Learned estimates of DFT results for real and hypothetical materials

Pm3TiO2 [C2/c] by ML-r2SCAN -> phonon-limited resistivity at 300 K 126 μΩ cm
La5AlSe5 [Cmmm] by ML-r2SCAN -> bulk modulus 61 GPa
Pm4ScPaTiO12 [P-1] by ML-HSE06 (remark: 4f levels left out) -> predicted band gap 4.76 eV
amorphous Al0.49Si0.26Sr0.25Ox by ML-HSE06 (remark: a learned potential made the glass) -> predicted gap with tail states 5.26 eV